Source of all values: a machine-learned model estimating the named method's output, not calculations or measurements. Some random noise has been added.

For a system consisting of interstitial Ag at the ScRh3 (relaxed from COD 2310176)/SiGe(001) interface (remark: an idealized interface), the estimated r2SCAN segregation energy (best interface site versus semiconductor bulk, negative values favour pile-up) is about -2.37 eV.
Estimated segregation energy (final minus initial energy as the dopant leaves the semiconductor interior for the best interface site) for a single N interstitial placed at the W-on-Si(111) interface (remark: an idealized interface) (estimated r2SCAN): -2.4 eV.
We report the estimated r2SCAN interfacial segregation energy (energy at the preferred interface site, taking the semiconductor interior as zero) for the Zn_i defect sitting between the NiSi film and the Ge(110) surface (remark: an idealized interface) as about -2.33 eV.
With the estimated r2SCAN functional, the film-substrate work of separation (including relaxation, with the impurity remaining on the surface where it is more stable) for the Cu(111)/TiO2-ended cubic perovskite-type SrTiO3(001) interface with 11.9 atoms/nm² of Ti (remark: not checked against measurements) works out to about 3.1 J/m².
